Machine-learning estimates, not calculations

| crystal | space group | system | theory | remark | result |
|---|---|---|---|---|---|
| 2H-MoS2 | P63/mmc | interstitial Fe next to interstitial vanadium (V, which isn't a vacancy) | ML-HSE06 | shallow levels aren't counted | triple donor level (3+/2+) below E$_c$ 1.03 eV |
| α-Al2O3 | - | Ag at an Al site next to a Cu interstitial | surrogate HSE06 | shallow levels aren't counted | (-1/-3) level measured from the valence band maximum 7.84 eV |
| monoclinic HfO2 | - | nearest-neighbour pair of Sn substituting for Hf and interstitial H | surrogate HSE06 | shallow levels aren't counted | transition level above valence band (+1/-1) 3.9 eV |
| monoclinic ZrO2 | - | B_Zr-Cl_O pair | estimated HSE06 | shallow levels aren't counted | transition level above valence band (+2/0) 0.89 eV |
| β-Si3N4 | - | nearest-neighbor pair of a Se atom occupying a N site and a Sc_Si substitution | ML-predicted HSE06 | - | neutral binding energy 5.17 eV |
| α-quartz SiO2 | - | Ge_Si substitutional defect and Sr on the Si sublattice on neighbouring sites | ML-estimated HSE06 | shallow levels aren't counted | thermodynamic charge transition level (+2/+1) from the valence band 0.49 eV |
| wurtzite AlN | P63mc | carbon in place of one nitrogen atom beside silver at an aluminum site | ML-HSE06 | shallow levels aren't counted | charge transition level (+4/+3) below the conduction band minimum 4.96 eV |
| 4H-SiC | - | nearest-neighbour pair of a single Mg atom replacing Si and a single Sb atom replacing Si | ML-HSE06 | - | pair binding energy for a Fermi level at mid-gap 0.84 eV |
| c-Si | - | Ag-on-Si substitution and the Pd-on-Si substitution side by side | surrogate HSE06 | shallow levels aren't counted | ε(0/-1) referenced to the valence band edge 0.62 eV |
| zinc-blende GaAs | F-43m | vacancy of As next to interstitial Fe | ML-predicted HSE06 | - | binding energy associated with v_As(+1) + Fe_i(0) → v_As–Fe_i(+1) 1.17 eV |
| rock-salt MgO | - | complex of Hf at a site normally held by Mg and the H interstitial at nearest-neighbour separation | ML-estimated HSE06 | - | E_B (neutral) 3 eV |
| bixbyite Y2O3 | - | substitutional Ge on the Y site adjacent to Ag on the Y sublattice | ML-predicted HSE06 | - | binding energy (positive if they attract) (Ag_Y(-1) + Ge_Y(+1) → Ag_Y–Ge_Y(0)) 0.81 eV |
| rutile SnO2 | - | Mg on the Sn sublattice and the Be_Sn substitutional defect on neighbouring sites | surrogate HSE06 | shallow levels aren't counted | thermodynamic +1/0 level above the valence band 0.36 eV |
| wurtzite GaN | - | nearest-neighbor pair of substitutional Nb on the Ga sublattice and Lu on the Ga site | surrogate HSE06 | - | binding energy (positive if they attract) (Lu_Ga(0) + Nb_Ga(0) → Lu_Ga–Nb_Ga(0)) 0.23 eV |
| cubic InP | F-43m | La at a site normally held by In in the first coordination shell of substitutional As on the In site | ML-HSE06 | - | pair binding energy for a Fermi level at the conduction band's bottom 0.34 eV |
| tetragonal SrTiO3 | - | diffusing Nb interstitials with charge +5 | ML-estimated HSE06 | - | hopping barrier for long-range diffusion 3.19 eV |